According to ML-DFT (r2SCAN), ZrVCP (Pnma, No. 62) has an elastic stiffness constant C12 of 116 GPa.
At the ML-DFT (r2SCAN) level, Hf15Zr5Ga4As12 (I-4m2) shows an elastic stiffness constant C12 of 99 GPa.
According to ML-DFT (r2SCAN), Sr₂MgZrS₅ (Cmc2₁, No. 36) has an elastic stiffness constant C12 of 29 GPa.
At the ML-DFT (r2SCAN) level, CaYRh₂Zn (Imm2, No. 44) shows an elastic stiffness constant C12 of 75 GPa.
At the ML-DFT (r2SCAN) level, ordered Zr₀.₅Ti₀.₅Al (P4/mmm, No. 123) shows an elastic stiffness constant C12 of 79 GPa.
At the ML-DFT (r2SCAN) level, ZnCuMg₁₄O₁₆ (Pmmm, No. 47) shows an elastic stiffness constant C12 of 107 GPa.
At the ML-DFT (r2SCAN) level, CuTeCl₆ (P2₁/c, No. 14) shows an elastic stiffness constant C12 of 9 GPa.
According to ML-DFT (r2SCAN), Ag₆AuPt (P4/mmm, No. 123) has an elastic stiffness constant C12 of 101 GPa.
According to ML-DFT (r2SCAN), Na₂ScAlS₄ (P2/m, No. 10) has an elastic stiffness constant C12 of 35 GPa.
At the ML-DFT (r2SCAN) level, Ca₃Cu₂O₅ (Immm, No. 71) shows an elastic stiffness constant C12 of 71 GPa.
According to ML-DFT (r2SCAN), VPt14Ge (Cmmm) has an elastic stiffness constant C12 of 222 GPa.
At the ML-r²SCAN+U level, Sr2LaSO6 (Pna21) shows an elastic stiffness constant C12 of 61 GPa.
According to ML-DFT (r2SCAN), La₁₃Al₄NiRh₃ (Imma, No. 74) has an elastic stiffness constant C12 of 34 GPa.
According to ML-DFT (r2SCAN), Sc2Ti2Fe4Ag7Ru12 (R3m) has an elastic stiffness constant C12 of 131 GPa.
According to ML-r²SCAN+rVV10, SrIrSi (P4/nmm, No. 129) has an elastic stiffness constant C12 of 50 GPa.
At the ML-DFT (r2SCAN) level, Sc₂Ir₁₂P₇ (P-6, No. 174) shows an elastic stiffness constant C12 of 201 GPa.
At the ML-DFT (r2SCAN) level, Ti₃Rh₂Ir (P-6, No. 174) shows an elastic stiffness constant C12 of 170 GPa.
According to ML-DFT (r2SCAN), C₁₆H₁₆BClFeO₃ (P-1, No. 2) has an elastic stiffness constant C12 of 7 GPa.
According to ML-DFT (r2SCAN), Mg₃ZnGe₅O₁₄ (P321, No. 150) has an elastic stiffness constant C12 of 92 GPa.
At the ML-DFT (r2SCAN) level, Sc6Ti3Zn4Ni3Ru5 (P3m1) shows an elastic stiffness constant C12 of 106 GPa.
According to ML-r²SCAN+rVV10, TbTi₄BiTe₁₂As₂ (P-3m1, No. 164) has an elastic stiffness constant C12 of 25 GPa.
According to ML-DFT (r2SCAN), C20H40CuN6O8 (P-1) has an elastic stiffness constant C12 of 11 GPa.
At the ML-DFT (r2SCAN) level, Ba₂NaCu₅S₆ (C2/c, No. 15) shows an elastic stiffness constant C12 of 39 GPa.
According to ML-DFT (r2SCAN), Sr₂Ir₂Al₂B (C2/m, No. 12) has an elastic stiffness constant C12 of 34 GPa.